# Values estimated by a neural network for materials that may not exist (not first-principles results)

YMn7Bi3P2 (space group R3m)
functional: ML-DFT (r2SCAN)
atomisation energy per atom: 3.43 eV/atom